| crystal | symmetry | theory | remark | result |
|---|---|---|---|---|
| TaCoGe (tantalum cobalt germanide) | #62 | ML-r2SCAN, quasi-harmonic to first order | - | r²SCAN orientation-averaged coefficient of linear thermal expansion at 300 K 7.8 10⁻⁶/K |
| a-Ta-Al-Zr-O (cation ratio Ta:Al:Zr = 74:15:11) | - | ML-DFT (r2SCAN) | a learned potential made the glass | low-frequency dielectric constant 16.8 |
| junction between Ga0.75In0.25N and ZnO on a (10−10) Al0.1875Ga0.8125N substrate | - | ML-HSE06+SOC | this method failed a lab check | electron barrier from In0.25Ga0.75N into ZnO 0.26 eV |
| Pr2In2Ga2Ag7Sn2 | #38 | ML-DFT (r2SCAN) | - | modulus of elasticity in shear 31.4 GPa |
| amorphous zirconium-arsenic-selenium (47 at.% Zr, 19 at.% As and 34 at.% Se) | - | ML-r2SCAN+rVV10 | a learned potential made the glass | energy of formation ΔE_f -1.16 eV/atom |
| Ba3P3I2 | #62 | ML-r2SCAN+rVV10 | - | predicted band gap 0.07 eV |
| AgO2Se4 | #2 | ML-r2SCAN+rVV10 | - | ω_p 1.84 eV |
| monolayer TiS3 on a Ti2CCl2 electrode | - | ML-r2SCAN+rVV10 with HSE06 band edges | this method failed a lab check | φ_Bn 0.33 eV |